Machine-learning estimates, not calculations

Task: estimate the ML-estimated HSE06 result for the I–As complex (IO–AsO) in A-lanthanum oxide.
Answer: pairing energy (Fermi level at the conduction band minimum, positive if bound) 0.58 eV

Task: estimate the estimated HSE06 result for the Mn–Fe complex (Mn_{i}–Fe_{Al}) in α-alumina.
Answer: pairing energy (neutral defects, positive if bound) 2.68 eV

Task: estimate the ML-predicted HSE06 result for the Be–N complex (Be_{i}–N_{O}) in bixbyite indium oxide (space group No. 206).
Answer: pairing energy (Fermi level at the conduction band minimum, positive if bound) 1.52 eV

Q: What does surrogate HSE06 give for the Mn–K complex (Mn_{i}–K_{i}) in periclase (magnesium oxide) (remark: shallow levels aren't counted)?
A: The ε(+4/+3) − E_v is 1.35 eV.